These calculated values have been blurred a little, so none is exact

{"formula": "SiGe, ordered as zinc blende (the real alloy is random)", "case": "interstitial O adjacent to an extra O atom between lattice sites", "xc": "approximate HSE06", "binding energy associated with O_i(0) + O_i(0) → O_i–O_i(0) [eV]": 0.78}
{"formula": "HfZrO4", "sg": "Pc", "case": "La on the Zr sublattice adjacent to Ta occupying one Hf site, an ordered alloy", "xc": "approximate HSE06", "defect-pair binding energy for La_Zr(-1) + Ta_Hf(+1) → La_Zr–Ta_Hf(0) [eV]": 0.43}
{"formula": "theta-Al2O3", "case": "nearest-neighbor pair of Si in place of one Al atom and a Mg atom occupying an Al site", "xc": "approximate HSE06", "charge-conserving binding energy for Mg_Al(0) + Si_Al(+1) → Mg_Al–Si_Al(+1) [eV]": 0.19}
{"formula": "bulk 2H-WS2", "case": "N at a S site paired with N substituting for S", "xc": "approximate HSE06", "energy gain upon N_S(0) + N_S(0) → N_S–N_S(0) [eV]": -0.23}
{"formula": "polar orthorhombic HfO2", "case": "Zr atom occupying a Hf site beside Sc in place of one Hf atom", "xc": "approximate HSE06", "remark": "the host may rearrange around Sc_Hf(+1)", "binding energy evaluated at the host's own trapped hole's level [eV]": -0.2}
{"formula": "monoclinic ZrO2", "case": "complex of the Al-on-Zr substitution and one Hf atom in place of a host Zr atom at nearest-neighbour separation", "xc": "approximate HSE06", "complex binding energy, Al_Zr(-1) + Hf_Zr(0) → Al_Zr–Hf_Zr(-1) [eV]": -0.15}
{"formula": "wurtzite GaN", "case": "complex of a B atom occupying a Ga site and O substituting for N", "xc": "approximate HSE06", "binding energy (positive if they attract) (B_Ga(0) + O_N(+1) → B_Ga–O_N(+1)) [eV]": 0.35}
{"formula": "4H-SiC", "sg": "P63mc", "case": "P_Si substitutional defect next to the V_Si defect", "xc": "approximate HSE06", "remark": "P_Si–v_Si can rearrange into a lower defect; v_Si can rearrange into a lower defect", "energy released by the reaction P_Si(+1) + v_Si(-1) → P_Si–v_Si(0) [eV]": 0.75}
{"formula": "diamond", "case": "Sn at a C site beside Ge substituting for C", "xc": "approximate HSE06", "remark": "Ge_C–Sn_C(+2) may not be converged", "equilibrium binding energy at the valence band's top [eV]": -1.43}
{"formula": "zinc-blende GaAs", "case": "As on the Ga sublattice and the O_As substitutional defect on neighbouring sites", "xc": "approximate HSE06", "remark": "the host may rearrange around O_As(-1)", "association energy for As_Ga(0) + O_As(-1) → As_Ga–O_As(-1) [eV]": 1.52}
{"formula": "HfSiO4", "sg": "I41/amd", "case": "one Si atom in place of a host Hf atom immediately neighbouring the Si-on-Hf substitution", "xc": "approximate HSE06", "binding energy (positive if they attract) (between neutral defects) [eV]": 1.02}
{"formula": "beta-Ga2O3", "case": "Al on Ga's site next to interstitial Li", "xc": "approximate HSE06", "binding energy with pair and constituents neutral [eV]": 0.06}
{"formula": "wurtzite AlN", "case": "nearest-neighbour configuration of Zr occupying one Al site and the Ca_Al substitutional defect", "xc": "approximate HSE06", "binding energy for Ca_Al(-1) + Zr_Al(+1) → Ca_Al–Zr_Al(0) [eV]": 1.27}
{"formula": "α-quartz SiO2", "case": "Zr on Si's site next to interstitial Na", "xc": "approximate HSE06", "remark": "the host may rearrange around Zr_Si–Na_i(-1); the host may rearrange around Na_i(-1)", "binding energy (positive if they attract) (Fermi level at the conduction band's bottom) [eV]": 1.02}
{"formula": "zinc-blende AlAs", "case": "nearest-neighbor pair of tellurium in place of one arsenic atom and a beryllium atom occupying an aluminum site", "xc": "approximate HSE06", "binding energy (positive if they attract) (Be_Al(-1) + Te_As(+1) → Be_Al–Te_As(0)) [eV]": 0.29}
{"formula": "germanium", "case": "C on Ge's site next to Sn on Ge's site", "xc": "approximate HSE06", "neutral-state association energy [eV]": 1.22}
{"formula": "ZrSiO4", "sg": "I41/amd", "case": "1NN complex of the O monovacancy with a vacancy left by a missing O atom", "xc": "approximate HSE06", "binding energy with pair and constituents neutral [eV]": 0.42}
{"formula": "rutile TiO2", "case": "substitutional Ga on the Ti site and one Mg atom in place of a host Ti atom side by side", "xc": "approximate HSE06", "remark": "sensitive to the host's soft mode; Ga_Ti–Mg_Ti(0) may not be converged", "energy gain upon Ga_Ti(0) + Mg_Ti(0) → Ga_Ti–Mg_Ti(0) [eV]": 0.34}
{"formula": "cubic Y2O3", "sg": "Ia-3", "case": "complex of Hf at a site normally held by Y and one Si atom in place of a host Y atom at nearest-neighbour separation", "xc": "approximate HSE06", "stabilization energy of the pair in Hf_Y(0) + Si_Y(-1) → Hf_Y–Si_Y(-1) [eV]": 0.78}
{"formula": "zinc-blende ZnSe", "sg": "F-43m", "case": "one In atom in place of a host Zn atom with the Cl_Se substitutional defect as its nearest neighbour", "xc": "approximate HSE06", "binding energy for E_F pinned at the valence band's top [eV]": -0.64}
{"formula": "BN", "sg": "F-43m", "case": "V_N vacancy paired with interstitial H", "xc": "approximate HSE06", "remark": "the atom fills the vacancy; v_N–H_i can rearrange into a lower defect; v_N can rearrange into a lower defect", "energy released by the reaction v_N(+1) + H_i(+1) → v_N–H_i(+2) [eV]": 3.2}
{"formula": "β-Si3N4", "case": "hafnium substituting for silicon paired with a silicon atom occupying a nitrogen site", "xc": "approximate HSE06", "binding energy (positive if they attract) (Hf_Si(0) + Si_N(0) → Hf_Si–Si_N(0)) [eV]": 0.55}
{"formula": "silicon", "case": "Ge on Si's site next to Sb on Si's site", "xc": "approximate HSE06", "defect-pair binding energy for Ge_Si(0) + Sb_Si(+1) → Ge_Si–Sb_Si(+1) [eV]": 0.28}
{"formula": "In0.5Ga0.5As, with In and Ga in alternate (001) planes (the real alloy is mostly random)", "case": "zinc atom occupying a gallium site beside carbon replacing an arsenic atom", "xc": "approximate HSE06", "binding energy (positive if they attract) (C_As(-1) + Zn_Ga(-1) → C_As–Zn_Ga(-2)) [eV]": -0.43}
{"formula": "bulk 2H-MoS2", "case": "missing Mo atom beside the Mo vacancy", "xc": "approximate HSE06", "remark": "v_Mo–v_Mo(-1) can rearrange into a lower defect; v_Mo–v_Mo can rearrange into a lower defect; the host may rearrange around v_Mo–v_Mo(-1)", "stabilization energy of the pair in v_Mo(-1) + v_Mo(0) → v_Mo–v_Mo(-1) [eV]": 2.51}